formula & symmetry & functional & cohesion energy [eV per atom] \\
\hline
Al13AsP10O3 & P3 & ML-r²SCAN+rVV10 & 4.7 \\
C14H10FPO2 & P-1 & ML-r²SCAN+rVV10 & 5.3 \\
Rb3La2AlO6 & C2 & ML-r2SCAN meta-GGA & 5.3 \\
Li11(PSe4)4 & Pbam & ML-r2SCAN meta-GGA & 3.2 \\
Co9NiPt6 & P21/m & ML-r2SCAN meta-GGA & 5.2 \\
Ni5Ag2Al & I4/mmm & ML-r2SCAN meta-GGA & 4.1 \\
SnTeS3 & P63mc & ML-r²SCAN+rVV10 & 3.1 \\
Sc3Ti3NiPt3Rh2 & F-43m & ML-r2SCAN meta-GGA & 5.8 \\
BaSr3Ir & Pmn21 & ML-r²SCAN+rVV10 & 3.2 \\
ZrN2O5 & C2/m & ML-r²SCAN+rVV10 & 5.3 \\
Sc2Pd2Sn & Immm & ML-r2SCAN meta-GGA & 4.8 \\
BaCa4Au2 & P21/m & ML-r2SCAN meta-GGA & 3.0 \\